According to ML-DFT-r2SCAN, Sr3Ti on amorphous HfO2 with 2 O/nm² between them (remark: a learned potential made the glass) has a unrelaxed work of separation of 3.01 J/m². According to ML-DFT-r2SCAN, crystalline Al3Hf on a-HfO2, interfacial oxygen 7 nm⁻² (remark: a learned potential made the glass) has a unrelaxed work of separation of 3.05 J/m². According to ML-DFT-r2SCAN, Y3Cd on amorphous HfSiO4 with 4.5 O/nm² between them (remark: a learned potential made the glass) has a unrelaxed work of separation of 2.85 J/m². At the ML-DFT-r2SCAN level, Os3Y on a-Al2O3 (remark: a learned potential made the glass) shows a unrelaxed work of separation of 2.52 J/m². At the ML-DFT-r2SCAN level, crystalline HfAlN2 on a-SiO2 (remark: a learned potential made the glass) shows a unrelaxed work of separation of 2.03 J/m². At the ML-DFT-r2SCAN level, Ba3Cd on a-Al2O3 (remark: a learned potential made the glass) shows a unrelaxed work of separation of 2.36 J/m². At the ML-DFT-r2SCAN level, AlBe on a-Al2O3 (remark: a learned potential made the glass) shows a unrelaxed work of separation of 1.98 J/m². According to ML-DFT-r2SCAN, crystalline Hf3VN4 on amorphous HfSiO4 (remark: a learned potential made the glass) has a unrelaxed work of separation of 0.90 J/m². According to ML-DFT-r2SCAN, Ni3Zr on a-ZrO2, interfacial oxygen 7 nm⁻² (remark: a learned potential made the glass) has a unrelaxed work of separation of 3.47 J/m². According to ML-DFT-r2SCAN, crystalline MoIrC2 on a-HfO2 (remark: a learned potential made the glass) has a unrelaxed work of separation of 1.64 J/m². At the ML-DFT-r2SCAN level, MgPd on a-ZrO2 (remark: a learned potential made the glass) shows a unrelaxed work of separation of 1.87 J/m². At the ML-DFT-r2SCAN level, Ti3Cd on a-SiO2 (remark: a learned potential made the glass) shows a unrelaxed work of separation of 1.36 J/m².